Machine-learning estimates, not calculations

[ML-estimated HSE06] monoclinic ZrO2, single Ni interstitial paired with one Be atom in place of a host Zr atom at nearest-neighbour distance: binding energy of the pair in charge state +1 = 2.49 eV
[ML-estimated HSE06] cubic Y2O3, Lu at a site normally held by Y and interstitial F on neighbouring sites: binding energy of the pair in charge state -1 = 0.07 eV
[ML-DFT-HSE06] diamond cubic silicon, vanadium interstitial defect paired with Zn at a substitutional site: binding energy E_b (Zn_Si⁻ + vanadium_i⁺ -> (Zn_Si-vanadium_i)⁰, energy cost of separating the pair) = 1.96 eV
[surrogate HSE06] C in Fd-3m, complex of the C interstitial and an extra Cu atom between lattice sites at nearest-neighbour separation: binding energy (positive if they attract) (Fermi level at the valence band's top) = 1.11 eV
[surrogate HSE06] h-BN in P63/mmc, Sc on B's site next to interstitial H (remark: shallow levels aren't counted): (+1/-1) level measured from the valence band maximum = 3.29 eV
[ML-predicted HSE06] 2H-MoS2 in P63/mmc, P on S's site next to interstitial vanadium (V, which isn't a vacancy): E_bind (isolated defects minus complex) for (P(S)–vanadium(i))• from P(S)′ + vanadium(i)•• = 1.1 eV
[ML-estimated HSE06] w-AlN, complex of the Mn-on-Al substitution and Zr substituting for Al at nearest-neighbour separation: pair binding energy at total charge +3 = -1.02 eV
[surrogate r2SCAN] bcc Mo, Mo-site Fe with an adjacent Mo vacancy: rate-limiting migration barrier = 1.44 eV